Surrogate-model predictions

hexagonal AlB2(10-12)/monoclinic Ta2Te3(20-1) interface | ML-estimated r²SCAN+rVV10 | W_sep: 0.7 J/m^2